Estimates, from a fitted model

For each compound: ML-estimated hardness [GPa]; ML-estimated bulk modulus [GPa]
Eu3NaI4Br3: 0.78, 22.8
sodium silicide (NaSi2): 3.31, 42.7
PO: 3.39, 12.5
calcium strontium tin nitride (Ca0.97Sr0.03SnN2): 9.1, 144
Pb0.95Fe0.19Nb1.81Ti0.05Ta0.01O6 (R3): 4.56, 112
Cu0.03As1.746Sb0.194Te2.94: 1.05, 32.8
holmium zinc germanide (Ho2ZnGe2): 5.2, 89
Zr-Ni-Sn compound Zr2.1Ni2Sn0.9: 10.9, 148